# ML estimates for known or invented materials

film of GaAs (110) [F-43m] on GaP (111)B [F-43m] by ML-r2SCAN+rVV10 (remark: this method failed a lab check) → work of interfacial separation 1.33 J m-2
film of CaO (100) [Fm-3m] on SrCeN2 (10-14) [R-3m] by ML-r2SCAN+rVV10 (remark: this method failed a lab check) → work of interfacial separation 0.79 J m-2
film of Zr (10-11) [P63/mmc] on FeNi3 (110) [Pm-3m] by ML-r2SCAN+rVV10 (remark: this method failed a lab check) → work of interfacial separation 4.60 J m-2
film of Na (110) [Im-3m] on Cu2SnTe3 (101) [Imm2] by ML-r2SCAN+rVV10 (remark: this method failed a lab check) → work of interfacial separation 1.14 J m-2
film of YF3 (101) [Pnma] on InAs (110) [F-43m] by ML-r2SCAN+rVV10 (remark: this method failed a lab check) → work of interfacial separation 0.46 J m-2
film of BP (110) [F-43m] on SiO2 (001) [I-42d] by ML-r2SCAN+rVV10 (remark: this method failed a lab check) → work of interfacial separation 1.75 J m-2
film of LiCl (100) [Fm-3m] on Cu (100) [Fm-3m] by ML-r2SCAN+rVV10 (remark: this method failed a lab check) → work of interfacial separation 0.55 J m-2
film of BaAg5 (10-10) [P6/mmm] on Ru (0001) [P63/mmc] by ML-r2SCAN+rVV10 (remark: this method failed a lab check) → work of interfacial separation 2.58 J m-2